| compound | symmetry | system | theory | remark | result |
|---|---|---|---|---|---|
| amorphous Ta61Si19La12Hf8 oxide | - | - | ML-r2SCAN | a learned potential made the glass | zero-frequency dielectric constant 15 |
| 1L α-In2Se3 (tetrahedral In down)/Sn(100) interface | - | - | ML-r2SCAN+rVV10 with HSE06 band edges | this method failed a lab check | φ_Bn 0.3 eV |
| trigonal Al2 Ca1 O6 Si1 | P31m, #157 | O vacancy (V_O) | ML-r2SCAN with HSE06 band edges | further charges may be stable | (0/1-) level relative to the valence band maximum 6.7 eV |
| MgPtAl2 | Cmcm | - | ML-r2SCAN | - | G-modulus 46 GPa |
| Mg2GeO4(110)/CuInS2(110) heterostructure | - | - | ML-r2SCAN+rVV10 with HSE06 band edges | - | VBO (film − the substrate) -2.8 eV |
| amorphous As18Se10Te72 | - | - | ML-r2SCAN+rVV10 | a learned potential made the glass | density (d) 5.5 g cm⁻³ |
| Ca10La4Tl10Au3Br5 | P4/mmm | - | ML-HSE06 | - | estimated E_gap 0.0 eV |
| monoclinic Ba2 Nd1 O6 Sb1 | P21/c, #14 | - | ML-r2SCAN | - | low-frequency dielectric constant 21 |
| Mo3Al/a-Al2O3 interface, with 2 O/nm² at the interface | - | - | ML-r2SCAN | a learned potential made the glass; this method failed a lab check | gate electrode EWF 4.2 eV |
| CoSi(001)/Sb(0001) interface | - | - | ML-r2SCAN+rVV10 | this method failed a lab check | W_sep 1.2 J/m^2 |
| YOF(01-12)/Ba4Sb2O(001) heterostructure | - | - | ML-r2SCAN+rVV10 with HSE06 band edges | - | VBO (film − the substrate) -4.5 eV |
| Ti3AlN(110)/CdTe(110) | - | - | ML-r2SCAN+rVV10 | this method failed a lab check | W_sep 2.2 J/m^2 |